# Machine-learning estimates for known or invented materials

Task: estimate the ML-r2SCAN+rVV10 result for Cs4Ag2SbAs (space group Cmmm).
Answer: m*_DOS (electrons) 0.6 mₑ

Q: What does ML-r2SCAN+rVV10 shifted to the HSE06 gap give for PtO₄ (space group C2/c)?
A: The Abbe number Vd is 14.

Q: What does ML-r2SCAN+rVV10 give for Au₁₈H₁₃NO₄ (space group P1̄)?
A: The energy offset of the second conduction band from the first is 0.4 eV.

Task: estimate the ML-r2SCAN+rVV10 result for Ce₅Sb₃ (space group P6₃/mcm).
Answer: transport spin polarization -2 %

Task: estimate the ML-r²SCAN result for SrPdSi₂ (space group Cmcm).
Answer: Fermi-surface rms average of vF 6.9 ×10⁵ m/s

Task: estimate the ML-r²SCAN result for La₅IrGa₂ (space group Pbam).
Answer: product of bulk resistivity and mean free path (ρ0λ) along the optimal axis 23 ×10⁻¹⁶ Ω m²

Task: estimate the ML-r2SCAN shifted to the HSE06 gap result for Ca₃NbN₃ (space group Cmcm).
Answer: direct absorption onset at α = 1 μm⁻¹ 1.2 eV

Task: estimate the ML-r2SCAN+U shifted to the HSE06 gap result for CaCdSi₃O₈ (space group Fdd2).
Answer: refractive index n in the crystallographic c direction at λ = 589 nm 1.7

Q: What does ML-r²SCAN give for Sr2CaTi (space group P4mm)?
A: The ρ·λ is 46 ×10⁻¹⁶ Ω m².

Q: What does ML-r²SCAN give for TaNbAuZn (space group Cmm2)?
A: The second-order elastic constant C13 is 143 GPa.

Task: estimate the ML-r²SCAN result for LaCu₂Zn (space group R3̄m).
Answer: estimated band gap with SOC 0.0 eV

Q: What does ML-r2SCAN+rVV10 give for Na8OBr3I3 (space group R-3m)?
A: The valence-band separation Ev1 − Ev2 is 0.00 eV.

Q: What does ML-r²SCAN give for Fe₄Mn₂B (space group I4/mcm)?
A: The electronic density of states at the Fermi level N(EF) is 0.7 per eV per atom.

Q: What does ML-r²SCAN give for MnRhZn₂ (space group I4/mmm)?
A: The density of electronic states at εF is 0.30 per eV per atom.

Q: What does ML-r²SCAN give for FeHf₂S₄ (space group C2/m)?
A: The energy width of the spin-wave spectrum is 98 meV.

Task: estimate the ML-r2SCAN shifted to the HSE06 gap+SOC result for Na₃Mg₅PbSb₃ (space group R3m).
Answer: direct absorption onset at α = 10 μm⁻¹ 1.8 eV

Task: estimate the ML-r²SCAN result for Fe₅Ru₆Zn (space group Cmmm).
Answer: Fermi-surface rms average of vF 2.6 ×10⁵ m/s

Q: What does ML-r²SCAN give for TaNi₄P₂ (space group P4₂/mnm)?
A: The reflectivity at 550 nm is 46 %.

Q: What does ML-r²SCAN give for Y₅B₂O₁₂ (space group C2/m)?
A: The estimated bandgap volume deformation potential αV is 0.0 eV.

Task: estimate the ML-r2SCAN+rVV10 result for tetragonal TiAl (101) on tetragonal AlGaAs₂ (100) [zincblende (110)].
Answer: interface dipole 0.0 eV

Q: What does ML-r²SCAN give for Ti₃Cu₄ (space group I4/mmm)?
A: The reflectivity at 633 nm is 57 %.

Task: estimate the ML-r²SCAN result for Ga₃NC₂ (space group P3̄m1).
Answer: optical absorption per unit volume of a small spherical particle in water between 400 and 700 nm 8.6 μm²/μm³

Q: What does ML-r2SCAN+U give for CaZrZnMoO₆ (space group P2₁)?
A: The Debye velocity is 3.9 km/s.

Task: estimate the ML-r²SCAN result for DyRe₄Al₈ (space group I4/mmm).
Answer: second-order elastic constant C11 323 GPa